Task: estimate the ML-r2SCAN meta-GGA result for RhInSb2 in Immm.
Answer: bulk modulus 88 GPa

Task: estimate the ML-r2SCAN meta-GGA result for SrScTaTe6 in P-3 (remark: without LO-TO splitting).
Answer: highest zone-center phonon frequency 220 cm-1

Task: estimate the ML-r2SCAN with HSE06's shift result for amorphous B72Y28 oxide (remark: a learned potential made the glass; this method failed a lab check).
Answer: predicted Tauc gap 6.7 eV

Task: estimate the ML-r2SCAN with HSE06 band edges result for In at the Sn position in CaSnO3 (calcium stannate) in I4/mcm (growth conditions most conducive to defect formation) (remark: further charges may be stable).
Answer: formation energy with Fermi level in mid gap 0.7 eV

Q: What does ML-r2SCAN+rVV10 give for a SrPd2Ga2(112) slab in I4/mmm?
A: The work function is 3.7 eV.

Task: estimate the ML-r2SCAN+rVV10 result for Fm-3m VN(100) on P42/mnm TiO2(100) (remark: this method failed a lab check).
Answer: work of separation 1.1 J/m²

Task: estimate the ML-r2SCAN meta-GGA result for the a-HfO2/Fe3Cd interface (remark: a learned potential made the glass).
Answer: unrelaxed work of separation 0.7 J/m²

Task: estimate the ML-r2SCAN meta-GGA result for a KZnAs(10-11) slab in P63/mmc.
Answer: ionization energy 3.4 eV

Task: estimate the ML-r2SCAN+rVV10 result for the NbN(100)/monolayer MoS2 junction.
Answer: unrelaxed work of separation 1.2 J/m²

Q: What does ML-r2SCAN with HSE06's shift give for amorphous W0.73Al0.27O1.325N0.847 (remark: a learned potential made the glass; this method failed a lab check)?
A: The predicted Tauc gap is 3.2 eV.

Q: What does ML-r2SCAN meta-GGA give for Sc2Ni4Zn3 in Cmmm?
A: The predicted band gap is 0.0 eV.

Q: What does ML-r2SCAN+rVV10 give for amorphous Si48Ge15Se33Te4 (remark: a learned potential made the glass)?
A: The density is 3.7 g/cm³.

Q: What does ML-r2SCAN with HSE06 band edges give for a film of GdSi2 on Ge(110) (remark: this method failed a lab check; 4f levels left out)?
A: The electron barrier is 0.6 eV.

Q: What does ML-DD-RSH-CAM give for Ba at the Rb position in Rb2AgNbS4 in Fddd (remark: further charges may be stable)?
A: The transition level above valence band (+1/0) is 3.1 eV.

Q: What does an ML model of the study of adsorption in HSE06 (starting from r2SCAN's structures) give for a KPd5(10-10) slab in P6/mmm?
A: The adsorption energy of CO by HSE06 is -2.2 eV.

Q: What does ML-r2SCAN, quasi-harmonic to first order give for Ga2Cu3H3Pd8Au2 in P-3m1?
A: The mean linear thermal expansion at 300 K by r2SCAN is 15 10⁻⁶/K.